Estimates, from a fitted model

compound | ML-estimated c-axis lattice constant [nm]
Hf5In4 (P63/mcm) = 0.534
Al4IrN (I4/mcm) = 0.926
Li2SnGe3O9 (P-3c1) = 1.090
Gd2Al3O7 (P6_3/mmc) = 0.970